Surrogate-model predictions

| Crystal | Method | Work of separation (WoS) [J/m2] |
|---|---|---|
| rock-salt TbTe(100) with an orthorhombic ScGe(111) overlayer | ML-r2SCAN+rVV10 | 1.05 |